Crystal & Functional & Remark & Formation energy E_f [eV/atom] \\
\hline
amorphous Se53As25Sb22 & ML-r2SCAN+D3 & a learned potential made the glass & -0.08 \\
amorphous S53Ta24La23 oxynitride with 34% N & ML-r²SCAN & a learned potential made the glass & -2.11 \\
amorphous Ta0.53Si0.47O1.23N0.69 & ML-r²SCAN & a learned potential made the glass & -2.14 \\
amorphous Te64Ge20Al14Ga2 & ML-r2SCAN+D3 & a learned potential made the glass & -0.10 \\